CuRuMg2 in I4/mmm; ML-DFT-r2SCAN; Im ε_inter at ħω = 1.25 eV: 23.2
rhombohedral MoB2S4 in R3m; ML-r2SCAN+rVV10; vibrational free energy at 50 K: 75.4 meV/atom
ScTiTaO6 in P-31c, (0001) surface; ML-DFT-r2SCAN; occupied surface-state level above the bulk VBM: 0.272 eV
rhombohedral Y8Ge3Te4S in R-3m; ML-r2SCAN+rVV10; reflectance at a wavelength of 650 nm: 37.0 %
Si4Ru2Cu in R-3m; ML-DFT-r2SCAN; density ρ: 6.20 g/cm³
rhombohedral In4C3 in R-3m; ML-DFT-r2SCAN; reflectance at a wavelength of 650 nm: 42.3 %
V2H/ZnS(001) Schottky junction; ML-r2SCAN with HSE06 band edges (remark: this method failed a lab check); Schottky barrier to the valence band: 2.24 eV
monoclinic BaV(PO4)2 in C2; ML-r2SCAN+U shifted to the HSE06 gap; double refraction at long wavelengths: 0.091
monoclinic Y2PdMg2 in C2/m; ML-DFT-r2SCAN; minimum plasma energy ħω_p: 2.60 eV
EuCa2LaPt in P4/mmm; ML-DFT-r2SCAN; total density of states (TDOS) at E_F: 0.84 per eV per atom
tetragonal In10CoPt8C in P4/mmm; ML-DFT-r2SCAN; inverse volume compressibility: 144 GPa
hexagonal SnNi2 in P6/mmm; ML-DFT-r2SCAN; reflectance at a wavelength of 650 nm: 57.1 %
AgVWO6 in Cc; ML-r2SCAN+rVV10 and r2SCAN; elastic constant C66: 39.7 GPa
orthorhombic Ca2Cu3Ga4 in Fmmm; ML-DFT-r2SCAN; reflectance at a wavelength of 633 nm: 71.3 %
monoclinic LaIn2GaBS8 in C2/c; ML-DFT-r2SCAN; average speed of sound: 2.27 km/s
film of P6422 TaSi2(10-11) on Pmn21 Ag3PSe4(010); ML-r2SCAN+rVV10; minimum distance across the interface d_min: 2.30 angstrom